ML estimates for known or invented materials:

We ran ML-r2SCAN on tetragonal Ga1 Ru5 Sc4 (space group P4/mmm) and found that its unscreened plasma energy of free electrons is 6.26 eV.

When orthorhombic Ag17 Mg2 Sb3 Te16 (space group Imm2) is calculated with ML-r²SCAN+rVV10, the highest plasma frequency is 1.77 eV.

When cubic Br3 Cl3 Ra1 (space group I4₁32) is calculated with ML-r2SCAN, the volume is 34.3 Å³ per atom.

We ran ML-r2SCAN on Er3NiSi3 (space group C2/m) and found that its reflectance (650 nm) is 43.2 %.